Neural-network predictions for known or invented materials (not first-principles results).

| Formula | Symmetry | Method | Result |
|---|---|---|---|
| La₄Sc₃Sn | Pmm2, orthorhombic | ML-r2SCAN | free-carrier plasma frequency 1.9 eV |
| AlGaLi₄Mn₂ | R3m, rhombohedral | ML-r2SCAN | r2SCAN plasma frequency 4.2 eV |
| AgFe₂ | P1̄, triclinic | ML-r2SCAN | free-carrier plasma frequency 5.9 eV |
| BrMo₃S₃ | R3̄, rhombohedral | ML-r2SCAN+rVV10, from the Fermi surface | ⟨ħω_p⟩ 1.5 eV |
| BClCo₁₂ | P2₁/c, monoclinic | ML-r2SCAN | free-carrier plasma frequency 3.0 eV |
| Au₂InSn₂ | P2₁/m, monoclinic | ML-r2SCAN | free-carrier plasma frequency 5.9 eV |
| In7Ga3Sn2 | P2/m | ML-r2SCAN | free-carrier plasma frequency 6.8 eV |
| Ni₆ZnZr₂ | C2/m, monoclinic | ML-r2SCAN | free-carrier plasma frequency 3.2 eV |
| MoFe4 | I4/mmm | ML-r2SCAN | free-carrier plasma frequency 4.9 eV |
| Bi₃Ga₆Mo₃TaZr₅ | P4/mmm, tetragonal | ML-r2SCAN | free-carrier plasma frequency 3.1 eV |
| Au₂Ni₆Pt | C2/m, monoclinic | ML-r2SCAN | free-carrier plasma frequency 5.1 eV |
| Mn₂O₄Pd | Imma, orthorhombic | ML-r2SCAN | free-carrier plasma frequency 1.0 eV |